Machine-learning estimates, not calculations

The V_{Al}–Li_{Al} pair in AlN was studied in ML-estimated HSE06, where its binding energy (positive if they attract) (Li_Al(0) + v_Al(+1) → Li_Al–v_Al(+1)) equals 1.34 eV. Within ML-HSE06, the Ca_{Hf}–C_{O} pair in ferroelectric orthorhombic HfO2 is found to have a binding energy (positive if they attract) (C_O(-2) + Ca_Hf(-2) → C_O–Ca_Hf(-4)) of -1.12 eV. Within surrogate HSE06, Si substituting for Zn complexed with B substituting for Zn in zinc-blende ZnS is found to have a binding energy (positive if they attract) (B_Zn(-1) + Si_Zn(0) → B_Zn–Si_Zn(-1)) of 0.47 eV. Within estimated HSE06, Se on As's site next to Si on As's site in zinc-blende GaAs (F-43m) is found to have a binding energy (positive if they attract) (Se_As(+1) + Si_As(-1) → Se_As–Si_As(0)) of 0.28 eV. The Sn_{C}–Ge_{C} pair in 3C-SiC (F-43m) was studied in ML-predicted HSE06, where its binding energy (positive if they attract) (Ge_C(0) + Sn_C(+1) → Ge_C–Sn_C(+1)) equals -0.04 eV. C on In's site next to Nb on In's site in zinc-blende InP (F-43m) was studied in ML-estimated HSE06, where its binding energy (positive if they attract) (C_In(+1) + Nb_In(+2) → C_In–Nb_In(+3)) equals -0.2 eV. Within ML-HSE06, Sn on Al's site next to interstitial Be in α-Al2O3 (R-3c) is found to have a binding energy (positive if they attract) (Sn_Al(-1) + Be_i(0) → Sn_Al–Be_i(-1)) of 1.06 eV. In on O's site next to a vacancy of In in bixbyite In2O3 (Ia-3) was studied in ML-HSE06, where its binding energy (positive if they attract) (In_O(+5) + v_In(0) → In_O–v_In(+5)) equals 5.46 eV.